Learned estimates of DFT results for possibly hypothetical materials (not calculations)

With ML-DFT-HSE06, we obtain for C on Sb's site in DyPtSb [F-43m] (remark: further charges may be stable; 4f levels left out) a transition level above valence band (0/-1) of 0.01 eV.

Calculations on Sc vacancy in RbHf2ScGa6Se13 [P-31m] with ML-DD-RSH-CAM (remark: further charges may be stable) yield a transition level above valence band (0/-1) of 0.64 eV.

With ML-DFT-HSE06, we obtain for antisite Sc on the Ca sublattice (ScCa) in Ca2ScNbO6 [R3, no. 146] (remark: further charges may be stable) a transition level above valence band (0/-1) of 4.87 eV.

Calculations on substitutional Y on the Sc site (Y(Sc)) in ScVO2(SeO3)2 [P21/c, no. 14] with ML-r²SCAN with HSE06 band edges (remark: further charges may be stable) yield a transition level above valence band (0/-1) of 3.36 eV.